# Predictions of a model fitted to DFT

We ran ML-r²SCAN on a CaSi/BeTe (110) stack and found that its energy per unit interface area is -1.0 J m-2.

When I on Se's site in Ba2Ca4Ag6Se9 (P-1) is calculated with ML-HSE06 (remark: further charges may be stable), the ε(+/0) − Ev is 1.9 eV.